Estimates, from a fitted model

For each compound: ML-estimated bulk modulus [GPa]; ML-estimated enthalpy of formation [eV/atom]
Sr9Zr4Bi9, 42.4, -0.85
Cd0.9Mn0.1H2O2, 48.4, -1.17
Sr3N2, 61, -0.70
NaCo6P4, 173, -0.56
BiOs2I3O13, 49.6, -0.82
BNi0.3In0.2Fe0.375Sn0.125O2, 156, -2.03
SrCa15Ga9, 31.9, -0.41
Pmna Sc6Se, 63, -0.56
P21/c SbPO, 24.5, -0.86
Ho4HfTi2Se4O8, 104, -3.10
Mo3Ir2N, 368, -0.27
ZnCoGeMo, 173, -0.18
Ge0.5Pb1.5SnSbO6.5, 76, -1.63
Fe2.91Hf0.09O4, 182, -1.72
C2/m RbSrO2, 55, -2.12
In0.93Cu0.07, 43.2, -0.02
NdCO3F, 105, -2.96
Ir0.44Ru0.56, 327, -0.02
Bi0.32As1.68Se3, 27.2, -0.16
ErHg12, 44.5, -0.13
Fd-3m GdY2, 40.7, -0.08
Ga50N2, 62, -0.03
CaC1.7N0.3, 72, -0.31
Na2SrSnO4, 87, -2.26